Q: What does ML-r2SCAN give for SnSi31O64 [C2, #5]?
A: The effective mass of electrons is 0.8 m0.